Estimated by a model fitted to DFT

| Compound | Method | Remark | Work of separation [J/m²] |
|---|---|---|---|
| Zr₃O(112̄3) (R3̄c)/Fe(110) (Im3̄m) interface | surrogate r2SCAN+rVV10 | - | 4.14 |
| CuInS₂(110) (I4̄2d)/Se(101̄0) (P3₁21) interface | surrogate r2SCAN+rVV10 | - | 0.29 |
| ScNi₂(100) (Fd3̄m)/BaSe(100) (Fm3̄m) interface | surrogate r2SCAN+rVV10 | this method failed a lab check: work of separation | 1.47 |
| Cu₆Sn₅(110) (C2/c)/NdCd(110) (Pm3̄m) interface | surrogate r2SCAN+rVV10 | - | 2.11 |
| Nb₃Si(100) (P4₂/n)/Ga₂O₃(011̄2) (R3̄c) interface | surrogate r2SCAN+rVV10 | this method failed a lab check: work of separation | 2.8 |
| Ga(010)/LiCl(110) (rock salt type) interface | surrogate r2SCAN+rVV10 | this method failed a lab check: a work of adhesion's change between two substrates | 0.29 |
| NdPt₂(110) (Fd3̄m)/CdP₂(100) (Pna2₁) interface | surrogate r2SCAN+rVV10 | this method failed a lab check: work of separation | 1.8 |
| LaCd(110) (Pm3̄m)/LaFeO₃(100) (Pnma) interface | surrogate r2SCAN+rVV10 | this method failed a lab check: work of separation | 2.26 |
| YCuS₂(001) (Pnma)/GeSe(100) (Pnma) interface | surrogate r2SCAN+rVV10 | - | 0.42 |
| P-3m1 PdTe2(0001) on P-6m2 LiPd(0001) | surrogate r2SCAN+rVV10 | - | 2.03 |
| Sn(100)/C(111) (diamond structure) interface | surrogate r2SCAN+rVV10 | this method failed its lab check | 0.48 |
| TiAl(101) (P4/mmm)/NbIr₃(111) (Pm3̄m) interface | surrogate r2SCAN+rVV10 | - | 5.46 |
| Pm-3m NbO(100) on I4/mmm Cs2HgO2(001) | surrogate r2SCAN+rVV10 | this method failed a lab check: work of separation | 1.88 |
| TlI(111) (Cmcm)/CsPbF₃(100) (Pm3̄m) interface | surrogate r2SCAN+rVV10 | - | 0.29 |
| SnSe(100) (Pnma)/BaTiO₃(210) (P4mm) interface | surrogate r2SCAN+rVV10 | - | 0.83 |
| Ag(001) on ZrC(001) (rock salt structure) | surrogate r2SCAN+rVV10 | this method has passed no lab check, and failed one on pairs that react | 1.53 |
| LaSn₃(111) (Pm3̄m)/C(111) (Fd3̄m) interface | surrogate r2SCAN+rVV10 | this method failed a lab check: work of separation | 3.65 |
| SiO₂(011̄1) (P3₂21)/RuSi(110) (P2₁3) interface | surrogate r2SCAN+rVV10 | - | 1.56 |
| Pm-3m ZrRh3(110) on Pm-3m HoTl(110) | surrogate r2SCAN+rVV10 | - | 4.19 |
| TiRu(100) (Pm3̄m)/ThRh₃(111) (Pm3̄m) interface | surrogate r2SCAN+rVV10 | - | 4.29 |
| Fm-3m ZrN(100) on Fm-3m YP(100) | surrogate r2SCAN+rVV10 | - | 1.2 |
| Sr₃BiN(100) (Pm3̄m)/MgTiO₃(011̄2) (R3̄) interface | surrogate r2SCAN+rVV10 | - | 1.89 |
| PdCu₃(100) (Pm3̄m)/ZrSiS(001) (P4/nmm) interface | surrogate r2SCAN+rVV10 | - | 1.6 |
| NbP(101) (I4₁md)/Tl₂PtCl₆(111) (Fm3̄m) interface | surrogate r2SCAN+rVV10 | this method failed a lab check: work of separation | 1.47 |
| IrGe(001) (Pnma)/YbIn(111) (Pm3̄m) interface | surrogate r2SCAN+rVV10 | - | 2.42 |
| I4/m Nb4N5(100) on Cmm2 V2MoO8(010) | surrogate r2SCAN+rVV10 | this method failed a lab check: work of separation | 2.68 |
| Ti₂AlC(0001) (P6₃/mmc)/Co₂MnAl(100) (Fm3̄m) interface | surrogate r2SCAN+rVV10 | - | 4.64 |
| TiRe(100) (Pm3̄m)/PtAl(100) (P2₁3) interface | surrogate r2SCAN+rVV10 | - | 4.06 |
| TbHg(110) (Pm3̄m)/FeB(110) (Pnma) interface | surrogate r2SCAN+rVV10 | - | 2.96 |
| Im-3m K(110) on R32 Ni3Se2(10-11) | surrogate r2SCAN+rVV10 | - | 1.06 |
| Cmcm Pd3S(001) on Pm-3m ThTe(110) | surrogate r2SCAN+rVV10 | - | 3.33 |
| Cmcm SrSn(111) on P-6m2 MoP(10-11) | surrogate r2SCAN+rVV10 | - | 1.92 |